Machine-learning estimates, not calculations

ML-predicted r2SCAN+rVV10 gives trigonal zirconium ditelluride (0001) covered by fcc nickel(111) an interfacial work of separation of 1.43 J/m2. ML-predicted r2SCAN+rVV10 gives a calcium(111)/TaN-terminated tantalum nitride (10−11) (tungsten carbide type) stack (remark: this method has passed no lab check, and failed one on pairs that react) an interfacial work of separation of 2.67 J/m2. ML-predicted r2SCAN+rVV10 gives wurtz-stannite Cu2HgSiS4(110) covered by tetragonal BaAu2O4(100) an interfacial work of separation of 1.33 J/m2. ML-predicted r2SCAN+rVV10 gives wurtz-kesterite Ag2ZnSiS4(010) covered by orthorhombic silver thiophosphate (010) an interfacial work of separation of 0.67 J/m2. ML-predicted r2SCAN+rVV10 gives tetragonal manganese dioxide (110) covered by tetragonal chromium dioxide (110) (remark: this method failed a lab check: work of separation) an interfacial work of separation of 2.72 J/m2. ML-predicted r2SCAN+rVV10 predicts that monoclinic zirconium triselenide (001) covered by cubic niobium-tin(110) (remark: this method failed a lab check: work of separation) has an interfacial work of separation of 2.36 J/m2. ML-predicted r2SCAN+rVV10 gives P42/mnm IrO2(110) on P42/mnm RuIn3(001) (remark: this method failed a lab check: work of separation) an interfacial work of separation of 2.08 J/m2. ML-predicted r2SCAN+rVV10 gives hexagonal SrAs(10-10) covered by tetragonal tin(101) (remark: this method failed a lab check: work of separation) an interfacial work of separation of 1.14 J/m2. ML-predicted r2SCAN+rVV10 predicts that aragonite-type neodymium orthoborate (011) covered by body-centered tetragonal indium(101) (remark: this method failed a lab check: work of separation) has an interfacial work of separation of 0.61 J/m2. ML-predicted r2SCAN+rVV10 predicts that Ama2 Sr2GeSe4(010) on P2/c MgWO4(110) has an interfacial work of separation of 0.68 J/m2. ML-predicted r2SCAN+rVV10 predicts that cubic barium stannate (100) covered by cubic ScPdSb(100) has an interfacial work of separation of 1.72 J/m2. ML-predicted r2SCAN+rVV10 predicts that trirutile magnesium antimonate (001) covered by tetragonal tin dioxide (110) has an interfacial work of separation of 1.71 J/m2.